Estimated by a model fitted to DFT

Q: What does surrogate r2SCAN+rVV10 give for a film of Re(0001) on SrO(110) (remark: this method failed a lab check: a work of adhesion's change between two substrates)?
A: The work of separation is 1.4 J/m2.

Task: estimate the surrogate r2SCAN+rVV10 result for LaZn5(10-10) on an AlAs(110) substrate (remark: this method failed a lab check: work of separation).
Answer: work of separation 2 J/m2

Q: What does surrogate r2SCAN+rVV10 give for P63/mmc Zr2InN(0001) on P4/nmm BaZrN2(001) (remark: this method failed a lab check: work of separation)?
A: The work of separation is 1 J/m2.

Task: estimate the surrogate r2SCAN+rVV10 result for Cr2AlC(0001) on a Tm2O2S(0001) substrate (remark: this method failed a lab check: work of separation).
Answer: work of separation 2.3 J/m2